ML-hybrid DFT (HSE06) gives RuFeRhIn (F-43m) a predicted band gap of 0.00 eV.
ML-G0W0 with spin-orbit coupling gives LiAl2PSe2 (I-4m2) a predicted band gap of 3.41 eV.
ML-hybrid DFT (HSE06) predicts that Al₆As₄O₁₅ (C222₁, orthorhombic) has a predicted band gap of 5.31 eV.
ML-hybrid DFT (HSE06) predicts that KCa2TaO5 (Immm) has a predicted band gap of 5.03 eV.
ML-hybrid DFT (HSE06) gives Cs₂NbF₇ (C2/c, monoclinic) a predicted band gap of 6.71 eV.
ML-hybrid DFT (HSE06) predicts that LiGaReMo₂O₈ (Cmc2₁, orthorhombic) has a predicted band gap of 1.94 eV.
ML-hybrid DFT (HSE06) predicts that Ca₂PrMg₂Si₂O₈(AsO₄) (I4₁/acd, tetragonal) (remark: 4f levels left out) has a predicted band gap of 5.49 eV.
an ML model of an optimally tuned hybrid with spin-orbit coupling gives LaMoBO₆ (P2₁, monoclinic) a predicted band gap of 6.14 eV.
ML-hybrid DFT (HSE06) gives ErFeO₂ (P6₃/mmc, hexagonal) (remark: 4f levels left out) a predicted band gap of 1.36 eV.
ML-GW (G0W0 from r2SCAN) predicts that NaLi₂VF₆ (R3, rhombohedral) has a predicted band gap of 4.64 eV.
ML-hybrid DFT (HSE06) predicts that Sc8GaAsSe7 (C2/m) has a predicted band gap of 0.00 eV.
ML-hybrid DFT (HSE06) predicts that Ti₇SnNb₄O₂₆ (P2/m, monoclinic) has a predicted band gap of 3.46 eV.
ML-hybrid DFT (HSE06) predicts that Li₅CoH₈ (Cmmm, orthorhombic) has a predicted band gap of 3.75 eV.
ML-hybrid DFT (HSE06) gives Ho₃P₃Se₄S₈ (C2/m, monoclinic) (remark: 4f levels left out) a predicted band gap of 2.53 eV.
ML-hybrid DFT (HSE06) predicts that Ag3Ir4Ru2O24 (F222) has a predicted band gap of 0.00 eV.
ML-hybrid DFT (HSE06) predicts that AgScF₄ (P4/mmm, tetragonal) has a predicted band gap of 4.48 eV.
ML-hybrid DFT (HSE06) predicts that PaS2 (R-3m) has a predicted band gap of 0.90 eV.
ML-hybrid DFT (HSE06) gives Ba₃Re₂PS₄I₈ (P1, triclinic) a predicted band gap of 1.93 eV.
ML-G0W0 with spin-orbit coupling gives Mg3Be2Sn3C2O15 (R3c) a predicted band gap of 5.52 eV.
ML-hybrid DFT (HSE06) predicts that CaNi₅Pt₄₂ (C2/m, monoclinic) has a predicted band gap of 0.00 eV.
ML-hybrid DFT (HSE06) gives RbMnPaS₃ (Cmcm, orthorhombic) a predicted band gap of 0.14 eV.
ML-hybrid DFT (HSE06) gives CaZnO₂ (I4₁/amd, tetragonal) a predicted band gap of 3.58 eV.
ML-hybrid DFT (HSE06) predicts that FrHSO₄ (P1, triclinic) has a predicted band gap of 6.90 eV.
ML-hybrid DFT (HSE06) gives SeO₂F₂ (P4/mmm, tetragonal) a predicted band gap of 3.37 eV.
ML-hybrid DFT (HSE06) gives NaMnBr₃ (C2/c, monoclinic) a predicted band gap of 4.63 eV.
ML-hybrid DFT (HSE06) predicts that BaMg₃Fe₈O₁₆ (C2, monoclinic) has a predicted band gap of 2.90 eV.
ML-hybrid DFT (HSE06) gives Ta2Nb2C3S2 (R3m) a predicted band gap of 0.00 eV.
ML-hybrid DFT (HSE06) gives Li2YBiS4 (P2/m) a predicted band gap of 2.50 eV.
ML-hybrid DFT (HSE06) gives AgCdF₃ (R3c, rhombohedral) a predicted band gap of 2.95 eV.
ML-hybrid DFT (HSE06) predicts that AgNbS₂ (P6₃mc, hexagonal) has a predicted band gap of 0.17 eV.
an ML model of an optimally tuned hybrid with spin-orbit coupling gives Co₂Fe₄O₉ (R3m, rhombohedral) a predicted band gap of 2.46 eV.
ML-hybrid DFT (HSE06) gives Sb2STe (R-3m) a predicted band gap of 0.00 eV.